Surrogate-model predictions

compound, symmetry, case, functional, remark, result
3C-SiC, -, carbon–chlorine complex (C_i–Cl_C), surrogate HSE06, -, binding energy for Cl_C• + C_i× → (Cl_C-C_i)• (isolated defects minus complex) 3.98 eV
ZnGaInO4, No. 10, "tungsten–tantalum complex (W_In–Ta_Ga), ordered alloy phase", ML-predicted HSE06, -, binding energy for neutral pair from neutral constituents (isolated defects minus complex) -0.38 eV
rutile GeO2, -, beryllium–silver complex (Be_Ge–Ag_Ge), ML-estimated HSE06, -, binding energy for Ag_Ge′ + Be_Ge′ → (Ag_Ge-Be_Ge)′′ (isolated defects minus complex) 0.86 eV
HfSiO4, I41/amd, B on Hf's site next to Be on Si's site, ML-estimated HSE06, shallow levels aren't counted, charge-state transition level (3-/4-) under the CBM 0.13 eV